Predictions of a model fitted to DFT for possibly hypothetical materials:

With ML-DFT-r2SCAN, we obtain for ordered As2Te1.5Se1.5 (Pmc2_1) a r2SCAN high-frequency relative permittivity of 26.7. Calculations on Ba6Co3AlO12 (C2) with ML-r2SCAN+U and PBEsol+U yield a high-frequency dielectric constant ε∞ of 5.17. Calculations on Na2MnTe2 (Pm) with ML-DFT-r2SCAN yield a r2SCAN high-frequency relative permittivity of 5.05. Calculations on YAl(BO3)2 (R32) with ML-DFT-r2SCAN yield a r2SCAN high-frequency relative permittivity of 3.16. With ML-DFT-HSE06, we obtain for La8Li3O16 (P1) a high-frequency dielectric constant ε∞ of 3.86. With ML-DFT-r2SCAN, we obtain for SrCa2B6C6 (P2_1) a high-frequency dielectric constant ε∞ of 10.4. With ML-DFT-HSE06, we obtain for BaSrHfMgTe8 (P-1) a high-frequency dielectric constant ε∞ of 9.5. Calculations on SrAg2CuF6 (P2_1/c) with ML-DFT-HSE06 yield a high-frequency dielectric constant ε∞ of 2.53. With ML-DFT-r2SCAN, we obtain for RbCa2(AlO3)Br2 (R32) a high-frequency dielectric constant ε∞ of 2.81. Calculations on Ruddlesden–Popper Rb2La2Ti3O10 with ML-DFT-HSE06 yield a high-frequency dielectric constant ε∞ of 4.26. Calculations on Sr3Ti2Ge(BO3)6 (P-1) with ML-HSE06, on the structure from r2SCAN yield an electronic contribution to the relative permittivity at the HSE06 level of 3.26. Calculations on La4Y3Ti6CrO22 (P-1) with ML-DFT-HSE06 yield a high-frequency dielectric constant ε∞ of 5.07.